Estimated by a model fitted to DFT

[ML-predicted r2SCAN+rVV10] film of Ag (110) (Fm-3m) on Pb3O4 (110) (Pbam) (remark: this method failed a lab check: work of separation): work of separation = 0.89 J/m²
[ML-predicted r2SCAN+rVV10] film of Sn (100) (I41/amd) on Ba2ZnBi2 (011) (Ibam) (remark: this method failed a lab check: work of separation): work of separation = 0.94 J/m²
[ML-predicted r2SCAN+rVV10] film of Re (10-11) (P63/mmc) on YPd3 (111) (Pm-3m): work of separation = 4.09 J/m²
[ML-predicted r2SCAN+rVV10] film of NiS (02-21) (R3m) on WN (10-12) (P-6m2): work of separation = 3.76 J/m²
[ML-predicted r2SCAN+rVV10] film of MgS (100) (Fm-3m) on MgAl2O4 (100) (Fd-3m): work of separation = 1.3 J/m²
[ML-predicted r2SCAN+rVV10] film of In (101) (I4/mmm) on Ti5Se4 (110) (I4/m): work of separation = 0.91 J/m²
[ML-predicted r2SCAN+rVV10] film of LaNi2 (100) (Fd-3m) on ZrW2 (100) (Fd-3m): work of separation = 4.51 J/m²
[ML-predicted r2SCAN+rVV10] film of Nb5N6 (0001) (P63/mcm) on ZnSiO3 (100) (C2/c) (remark: this method failed a lab check: work of separation): work of separation = 3.3 J/m²
[ML-predicted r2SCAN+rVV10] P-3m1 ZrTe2(0001) on P6/mmm NbAu2(11-20): work of separation = 1.18 J/m²
[ML-predicted r2SCAN+rVV10] W (110) in contact with V-terminated V3Si (111) (remark: this method has passed no lab check, and failed one on pairs that react): work of separation = 5.07 J/m²
[ML-predicted r2SCAN+rVV10] film of Ti5Te4 (110) (I4/m) on TlInS2 (10-10) (P63/mmc) (remark: this method failed a lab check: work of separation): work of separation = 0.59 J/m²
[ML-predicted r2SCAN+rVV10] Fd-3m ZnGa2O4(110) on Fm-3m LiH(100): work of separation = 1.11 J/m²
[ML-predicted r2SCAN+rVV10] Pna21 BiInO3(110) on Fm-3m GeTe(100): work of separation = 0.64 J/m²
[ML-predicted r2SCAN+rVV10] film of Sr2Nb5O9 (001) (P4/mmm) on InSe (0001) (P-6m2) (remark: this method failed a lab check: work of separation): work of separation = 0.86 J/m²
[ML-predicted r2SCAN+rVV10] film of MgGeP2 (100) (I-42d) on Cu2O (111) (Pn-3m): work of separation = 1.34 J/m²
[ML-predicted r2SCAN+rVV10] P-6m2 ZrTe(10-10) on I4/mcm Zr2Ni(110): work of separation = 2.1 J/m²
[ML-predicted r2SCAN+rVV10] film of Co2FeAl (110) (Fm-3m) on PtP2 (100) (Pa-3) (remark: this method failed a lab check: work of separation): work of separation = 3.23 J/m²
[ML-predicted r2SCAN+rVV10] film of Co2MnSi (111) (Fm-3m) on Fe3C (010) (Pnma): work of separation = 4.78 J/m²
[ML-predicted r2SCAN+rVV10] Pd (001) in contact with TiAl-terminated Ti3AlN (001) (remark: this method has passed no lab check, and failed one on pairs that react): work of separation = 4.58 J/m²
[ML-predicted r2SCAN+rVV10] Ir(111) on ZnO(11−20) (wurtzite structure) (remark: this method failed a lab check: a work of adhesion's change between two substrates): work of separation = 1.53 J/m²
[ML-predicted r2SCAN+rVV10] film of RbAlF4 (001) (P4/mbm) on CsAuCl3 (001) (I4/mmm): work of separation = 0.19 J/m²
[ML-predicted r2SCAN+rVV10] film of Ru (0001) (P63/mmc) on K2PtCl6 (111) (Fm-3m) (remark: this method failed a lab check: work of separation): work of separation = 0.93 J/m²
[ML-predicted r2SCAN+rVV10] film of NbN (10-10) (P-6m2) on FeAl6 (111) (Cmcm): work of separation = 2.1 J/m²
[ML-predicted r2SCAN+rVV10] film of MoC (10-10) (P-6m2) on ZrN (100) (Fm-3m): work of separation = 3.16 J/m²
[ML-predicted r2SCAN+rVV10] R-3c IrF3(0001) on R-3m Ba3V2O8(0001): work of separation = 1.49 J/m²
[ML-predicted r2SCAN+rVV10] Fm-3m Co2FeAl(111) on Pm-3m HoRh(110): work of separation = 3.65 J/m²
[ML-predicted r2SCAN+rVV10] film of K2Se (111) (Fm-3m) on BaAl2O4 (0001) (P6322): work of separation = 1.56 J/m²
[ML-predicted r2SCAN+rVV10] film of HfRu (110) (Pm-3m) on Nb3Pt (110) (Pm-3n): work of separation = 4.41 J/m²
[ML-predicted r2SCAN+rVV10] film of Mo3B2 (100) (P4/mbm) on SrTl (110) (Pm-3m): work of separation = 2.34 J/m²
[ML-predicted r2SCAN+rVV10] film of PrOCl (001) (P4/nmm) on KF (100) (Fm-3m): work of separation = 0.17 J/m²
[ML-predicted r2SCAN+rVV10] Pm-3m CuAu3(110) on I4/m Zr5Te4(110): work of separation = 1.58 J/m²
[ML-predicted r2SCAN+rVV10] film of CsAu (110) (Pm-3m) on LaYO3 (100) (Pnma): work of separation = 0.77 J/m²